1. Pna2$_{1}$ BiInO$_{3}$(110) with a Fm$\bar{3}$m KBr(100) overlayer, fit 2: ML-r2SCAN+rVV10 (remark: this method failed a lab check) work of separation per unit area 0.34 J m⁻²
2. monoclinic hafnium tantalum boride (Hf$_{2}$TaB$_{2}$) [C2/c], (010) facet: ML-r2SCAN workfunction 3.54 eV
3. orthorhombic magnesium palladium selenide (MgPdSe$_{2}$) [Pmn2$_{1}$], missing Mg atom (VMg): ML-HSE06 (remark: further charges may be stable) transition level ε(−/0) measured from the VBM 0.49 eV
4. tetragonal yttrium indium nitride (Y$_{4}$InN$_{5}$) [P4/mmm], at T = 300 K: ML-r2SCAN monoisotopic lattice thermal conductivity 7.6 W m-1 K-1
5. RhO$_{2}$ contact on Cd$_{2}$SeTe(001): ML-r2SCAN energy per unit interface area -0.34 J m⁻²
6. cubic lanthanum iron fluoride (LaFeF$_{6}$) [Fm$\bar{3}$m]: ML-r2SCAN+U and HSE06 ε$_{s}$ 7.1
7. monoclinic HgAg$_{2}$GeS$_{4}$ [Pc], Co replacing Ge (CoGe), in the growth regime where the defect forms most readily: ML-r2SCAN with HSE06 band edges (remark: further charges may be stable) formation energy for E$_{F}$ in the middle of the band gap 1.12 eV
8. Al$_{3}$W on top of SiO$_{2}$: ML-r2SCAN (remark: a learned potential made the glass) ideal work of separation with unrelaxed surfaces 0.67 J m⁻²
9. orthorhombic intermetallic MgNb$_{6}$Sn [Cmcm]: ML-r2SCAN E$_{form}$ -0.04 eV atom⁻¹
10. amorphous Al64Si24Ca12 oxide: ML-r2SCAN with HSE06's shift (remark: a learned potential made the glass; this method failed a lab check) estimated Tauc bandgap E$_{g}$ 5.99 eV
11. orthorhombic hafnium gallium nitride (Hf$_{3}$GaN) [Cmcm], (010) facet: ML-r2SCAN r²SCAN adsorption energy of H -1.20 eV
12. trigonal gallium fluoride (GaF$_{3}$) [P$\bar{3}$c1], (10$\bar{1}$0) facet: ML-r2SCAN E$_{surf}$ 0.82 J m⁻²
13. bilayer Nb3SBr7: ML-r2SCAN+rVV10 (remark: this method failed a lab check) separation energy per unit area 0.248 J m⁻²
14. amorphous Ti$_{0.46}$Zr$_{0.31}$Hf$_{0.23}$O$_{2}$: ML-r2SCAN+rVV10 (remark: a learned potential made the glass) E-modulus 134 GPa
15. orthorhombic intermetallic SrCoIn [Pnma], indium–cobalt anti-site defect pair, charge: 0: ML-r2SCAN formation energy of a close antisite pair 0.65 eV
16. orthorhombic calcium scandium indium telluride (Ca$_{2}$ScInTe$_{5}$) [Cmc2$_{1}$], (010) facet, from the bulk band edges: ML-HSE06 ionization potential (IP) 5.77 eV
17. monoclinic N$_{2}$OS$_{2}$ [C2/m]: ML-r2SCAN and r2SCAN+rVV10 optical permittivity ε$_{opt}$ 4.19
18. (0001)-oriented rhombohedral W$_{2}$ZnLa$_{2}$Sr$_{2}$O$_{12}$ surface [R$\bar{3}$]: ML-r2SCAN E$_{surf}$ 0.74 J m⁻²
19. amorphous Al$_{6}$Cu$_{56}$N$_{27}$Zn$_{11}$: ML-r2SCAN (remark: a learned potential made the glass; the modulus is about 15% above a fully relaxed glass's) E-modulus 79 GPa
20. VRh on Si(111): ML-r2SCAN energy per unit interface area -0.83 J m⁻²
21. stack of two Ta$_{2}$PtSe$_{6}$ monolayers: ML-r2SCAN+rVV10 (remark: this method failed a lab check) separation energy per unit area 0.343 J m⁻²
22. monoclinic strontium beryllium telluride (Sr$_{3}$BeTe$_{4}$) [C2/m]: ML-r2SCAN+rVV10 K$_{0}$ 34.1 GPa
23. amorphous Ta$_{0.95}$Te$_{0.05}$O$_{2.475}$: ML-r2SCAN with HSE06's shift (remark: a learned potential made the glass; this method failed a lab check) estimated Tauc bandgap E$_{g}$ 4.57 eV
24. Rh$_{3}$Ni on top of HfO$_{2}$: ML-r2SCAN (remark: a learned potential made the glass; this method failed a lab check) effective metal work function 4.64 eV